{"compound": "La2Ni3 on top of O-terminated diamond(111)", "method": "ML-r2SCAN with HSE06 band edges", "remark": "this method failed a lab check", "electron barrier [eV]": 4.20}
{"compound": "NaSi2P3", "space_group": "C2/c", "method": "ML-r2SCAN", "hole mass [m_e]": 0.91}
{"compound": "Fm-3m Ar(111) on Fm-3m NaF(100)", "method": "ML-r2SCAN+rVV10 with HSE06 band edges", "valence offset (film less substrate) [eV]": -2.73}
{"compound": "amorphous In0.56Ge0.32Sn0.12O1.72", "method": "ML-r2SCAN", "remark": "a learned potential made the glass", "static dielectric constant": 13.5}
{"compound": "Y5Sn4Se14", "space_group": "C2/m", "system": "(001) surface", "method": "ML-r2SCAN+rVV10", "work function [eV]": 6.09}
{"compound": "Sc2Mg", "space_group": "I4/mmm", "method": "ML-r2SCAN", "shear modulus [GPa]": 28.9}
{"compound": "amorphous Al0.88Zr0.09Ti0.03Ox", "method": "ML-r2SCAN+rVV10", "remark": "a learned potential made the glass", "density [g/cm³]": 3.47}
{"compound": "Ag", "system": "dilute solid solution of selenium", "method": "ML-r2SCAN", "heat of solution from its element [eV]": 0.14}
{"compound": "Ru2Si on 4H-SiC(0001)", "method": "ML-r2SCAN", "interface energy [J/m²]": 1.47}
{"compound": "amorphous B0.9Ho0.1O1.5 on GaN", "method": "ML-r2SCAN with hybrid band edges", "remark": "a learned potential made the glass; this method failed a lab check; 4f levels left out", "electron barrier [eV]": 4.26}
{"compound": "amorphous SiO2/HfO2 with an oxide layer of Sr, at 3.6×10¹⁴ cations/cm²", "method": "ML-r2SCAN", "remark": "a learned potential made the glass; this method failed a lab check; the HfO2 is largely crystalline", "threshold shift [V]": -1.148}
{"compound": "Ca2SnO2Se2", "space_group": "C2/m", "method": "ML-r2SCAN", "predicted band gap [eV]": 2.17}